# Values estimated by a neural network for known or invented materials (not first-principles results)

Compound, Symmetry, Functional, Remark, ω_max(Γ) [1/cm]
HgMg2S3, "P-1, no. 2", ML-r2SCAN, without LO-TO splitting, 367
Ga2Pt, "P-6m2, no. 187", ML-r2SCAN, without LO-TO splitting, 207
BiF6LiRb2, "Fm-3m, no. 225", ML-r2SCAN+U, without LO-TO splitting, 459
Zr5Ni2Sb4As3Au, Cmmm, ML-r2SCAN, without LO-TO splitting, 254
BaMgO6Ti2, "R3, no. 146", ML-r2SCAN, without LO-TO splitting, 746
Cr2F8Sr, "C2, no. 5", ML-r2SCAN+U, without LO-TO splitting, 649
Ca2LaNbO6, P2/c, ML-r2SCAN, without LO-TO splitting, 754
F6InSrV, "P312, no. 149", ML-r2SCAN+U, without LO-TO splitting, 493
Ba3Ti2Zn4InRh4, P4/mmm, ML-r2SCAN, without LO-TO splitting, 283
LuRbS2, "R-3m, no. 166", ML-r2SCAN, without LO-TO splitting, 283
Sc3SiSr, "Pm-3m, no. 221", ML-r2SCAN, without LO-TO splitting, 270
As2LaLi2Na, "P-3m1, no. 164", ML-r2SCAN+rVV10, without LO-TO splitting, 380
CuIn2O4, I-4, ML-r2SCAN, without LO-TO splitting, 608
Ca3LuN3, "P63/mmc, no. 194", ML-HSE06, without LO-TO splitting, 641
In2O16P4Sr3, "P21/c, no. 14", ML-r2SCAN, without LO-TO splitting, 1168
Ca6O17P4Sr, "P3, no. 143", ML-r2SCAN, without LO-TO splitting, 1120
trisilicon tetranitride, "P31c, no. 159", ML-r2SCAN, without LO-TO splitting, 1103
TlAlBaS4, P63/m, ML-r2SCAN, without LO-TO splitting, 489
MgV4SbPO15, R3m, ML-r2SCAN+U, without LO-TO splitting, 1137
Ba4CaMn2O12Se, "R3m, no. 160", ML-r2SCAN+U, without LO-TO splitting, 800
calcium dichloride, "P-3m1, no. 164", ML-r2SCAN+rVV10, without LO-TO splitting, 275
As2Ca3MgN6, "P4mm, no. 99", ML-r2SCAN, without LO-TO splitting, 896
KRb5NaBi2Sb2Au5, R-3m, ML-r2SCAN+rVV10, without LO-TO splitting, 187
Ca3NiO4, R-3, ML-r2SCAN+U, without LO-TO splitting, 522
KCoIrS3, P21, ML-r2SCAN, without LO-TO splitting, 393
Bi2PdTaTe4, "P-42m, no. 111", ML-r2SCAN+rVV10, without LO-TO splitting, 190
Pb3BiAuS5, R3m, ML-r2SCAN, without LO-TO splitting, 302
HKO7Se2V, "P21/m, no. 11", ML-r2SCAN+U, without LO-TO splitting, 2724
AlBa3N3, "C2/m, no. 12", ML-r2SCAN, without LO-TO splitting, 630
Ba2Se3, "Cmc21, no. 36", ML-r2SCAN+rVV10, without LO-TO splitting, 208
In2MoO5, "P1, no. 1", ML-HSE06, without LO-TO splitting, 776
CaY2MgO, P4/mmm, ML-r2SCAN, without LO-TO splitting, 370